Formula	Functional	Remark	Electron barrier from the first layer into the second [eV]
CdSe/AlP0.3125Sb0.6875 on GaAs(001)	ML-HSE06 + SOC	this method failed a lab check	0.73